Within ML-r²SCAN+rVV10 shifted to the HSE06 gap, C5H7Cl3N2O [P21/c] is found to have a birefringence at 589 nm of 0.3.
Within ML-r²SCAN with HSE06 band edges, an Al-for-Zn substitution (AlZn) in ZnBa2O3 [C2/c] (in the growth that favours it most) (remark: further charges may be stable) is found to have a formation energy with Fermi level at valence band top (charge +1) of -2.6 eV.
A P-on-Cd antisite defect (PCd) in cadmium tin diphosphide (CdSnP2) [I-42d] was studied in ML-r²SCAN with HSE06 band edges (remark: further charges may be stable), where its transition level below conduction band (+1/0) equals 0.2 eV.
Within ML-r²SCAN, In2PtPd [P4/mmm] is found to have a daylight through a 10 nm film of 38 %.
Within ML-r²SCAN+rVV10, Al2Ga6Se3S9 [Imm2] is found to have an electron density of states mass of 0.3 m_e.
Within ML-r²SCAN shifted to the HSE06 gap, Cr3AlMn2S8 [R-3m] is found to have a refractive index at 589 nm of 2.9.
Within ML-r²SCAN shifted to the HSE06 gap, GaCa2Sr2TeN3 [Pbca] is found to have an efficiency of an ideal solar cell 0.5 μm thick by direct absorption of 8 %.
Within ML-GGA-PBEsol, HfTaIr [Pmmn] is found to have a Young's modulus of 191 GPa.